Crystal & Symmetry & Case & Functional & Remark & Result \\
\hline
HfNiRhPt & No. 216 & - & ML-r2SCAN & - & cohesive energy including spin-orbit coupling 6.01 eV per atom \\
Ag2AlPSe4 & No. 1 & - & ML-r2SCAN+rVV10 & - & rate of change of the band gap with pressure -66 meV/GPa \\
Ba3Sr3Sc4Te2O18 & P3 & - & ML-r2SCAN & - & energy offset between the first and second valence bands 0.005 eV \\
N2Te & No. 62 & at 300 K & ML-r2SCAN & - & κ_lat (c axis) 1.73 W/(m K) \\
Zn2SnSiP4 & I-4 & - & ML-r2SCAN with spin–orbit coupling & - & SOC-corrected r2SCAN band gap 1.48 eV \\
Ni5Zn3 & No. 193 & - & ML-r2SCAN & - & volume-normalized absorption cross section of a small nanosphere in water (700–1350 nm) 4.15 μm²/μm³ \\
ordered Pd3Ga0.25In0.75 & No. 123 & - & ML-r2SCAN & - & E_form (SOC) -0.44 eV per atom \\
HoV2Fe9 & P3m1 & - & ML-r2SCAN & 4f moments left out & energy by which FM order is favored over the best competing order -20 meV per magnetic atom \\
NiAuZn2 & No. 65 & - & ML-r2SCAN & - & density of states at the Fermi energy including spin-orbit interaction 0.326 per eV per atom \\
YRe2Si2 & No. 139 & - & ML-r2SCAN & - & imaginary part of the dielectric constant due to interband transitions at 1 eV 26.5 \\
Ca5Mo4O16(AsO4) & I41/a & - & ML-r2SCAN+U & - & compressional wave velocity 5.78 km s⁻¹ \\
LaWO5 & P21/m & at 300 K & ML-r2SCAN+rVV10 & - & percentage of κ_lat carried by phonon coherences 16.0 \\